A fitted model's guesses for possibly hypothetical materials

Li3In2GaS6 (space group Cc)
functional: ML-DFT (r2SCAN)
largest squared electromechanical coupling coefficient for thickness vibration: 1.48 %

Cs6HgSe4 (space group P63mc)
functional: ML-r2SCAN+rVV10 and r2SCAN
largest squared electromechanical coupling coefficient for thickness vibration: 8.78 %

BaHSi2B2O8F (space group P1)
functional: ML-DFT (r2SCAN)
largest squared electromechanical coupling coefficient for thickness vibration: 4.08 %

BaGaON (space group Pmc21)
functional: ML-DFT (r2SCAN)
largest squared electromechanical coupling coefficient for thickness vibration: 0.62 %

Na4MgO3 (space group Cc)
functional: ML-r2SCAN+U and HSE06
largest squared electromechanical coupling coefficient for thickness vibration: 3.69 %

ordered ZnSe0.5S0.5 (space group P-4m2)
functional: ML-DFT (r2SCAN)
largest squared electromechanical coupling coefficient for thickness vibration: 0.01 %

Ag2PrAlSe4 (space group I-4)
functional: ML-r2SCAN+rVV10 and r2SCAN
largest squared electromechanical coupling coefficient for thickness vibration: 1.59 %

TiSr2O6 (space group Cm)
functional: ML-r2SCAN+U and HSE06
largest squared electromechanical coupling coefficient for thickness vibration: 2.78 %

IrSeF (space group P3m1)
functional: ML-r2SCAN+rVV10 and r2SCAN
largest squared electromechanical coupling coefficient for thickness vibration: 2.31 %

Ca7Cl2F12 (space group P-6)
functional: ML-DFT (r2SCAN)
largest squared electromechanical coupling coefficient for thickness vibration: 0.91 %

NaY3Ag2Hg6Se12 (space group P1)
functional: ML-DFT (r2SCAN)
largest squared electromechanical coupling coefficient for thickness vibration: 1.42 %

LiLu2AgMg8S12 (space group P1)
functional: ML-r2SCAN+rVV10 and r2SCAN
largest squared electromechanical coupling coefficient for thickness vibration: 1.34 %

PO3 (space group Imm2)
functional: ML-r2SCAN and HSE06
largest squared electromechanical coupling coefficient for thickness vibration: 6.03 %

ScIn2DyO6 (space group R3)
functional: ML-r2SCAN+U and HSE06
largest squared electromechanical coupling coefficient for thickness vibration: 1.07 %

ordered ZnTe0.5Se0.5 (space group P-4m2)
functional: ML-DFT (r2SCAN)
largest squared electromechanical coupling coefficient for thickness vibration: 0.00 %

SiV3O9 (space group Cc)
functional: ML-r2SCAN+U and HSE06
largest squared electromechanical coupling coefficient for thickness vibration: 0.53 %